Machine-learning estimates, not calculations

Crystal & Space group & System & Method & Result \\
\hline
AlAs & - & pair made of aluminum-site hafnium and aluminum-site rhenium & ML-predicted HSE06 & binding energy ((Hf_Al-Re_Al)^1- from Hf_Al^0 + Re_Al^1-, > 0 is attractive) 0.54 eV \\
InGaZnO4 & P2/m & pair made of gallium-site niobium and a missing zinc atom, an ordered alloy & ML-estimated HSE06 & binding energy (Fermi level at the conduction band minimum, > 0 is attractive) 1.8 eV \\
HfZrO4 & Pc & pair made of zirconium-site lanthanum and the nitrogen interstitial, an ordered alloy & ML-HSE06 & binding energy ((La_Zr-N_i)^2- from La_Zr^1- + N_i^1-, > 0 is attractive) 0.18 eV \\
zinc-blende GaP & F-43m & Li on Ga's site next to interstitial Cu & ML-predicted HSE06 & binding energy ((Li_Ga-Cu_i)^0 from Li_Ga^1- + Cu_i^1+, > 0 is attractive) 1.05 eV \\
bixbyite Y2O3 & - & pair made of yttrium-site molybdenum and the vanadium interstitial & ML-HSE06 & binding energy (neutral pair from neutral constituents, > 0 is attractive) 1.37 eV \\
CuAu-type InGaAs2 & - & pair made of gallium-site phosphorus and the carbon interstitial, an ordered alloy & ML-estimated HSE06 & binding energy (Fermi level at the conduction band minimum, > 0 is attractive) 1.25 eV \\
rutile TiO2 & - & pair made of oxygen-site fluorine and an oxygen self-interstitial & surrogate HSE06 & binding energy (Fermi level at the host's own trapped hole's level, > 0 is attractive) 0.05 eV \\
Si & - & pair made of a substitutional platinum impurity and a silicon self-interstitial & ML-estimated HSE06 & binding energy (neutral pair from neutral constituents, > 0 is attractive) 2.51 eV \\